| Crystal | Symmetry | Method | Valence-band separation Ev1 − Ev2 [eV] |
|---|---|---|---|
| Ba2Ag2TiSe5 | C2/m | ML-r2SCAN+rVV10 | 0.26 |
| K2CdCu4S4 | Ibam | ML-DFT (r2SCAN) | 0.00 |
| Pb10H16IN3 | Cc | ML-r2SCAN+rVV10 | 0.05 |
| Ge3H9Al3SO14P3 | Cc | ML-r2SCAN+rVV10 | 0.03 |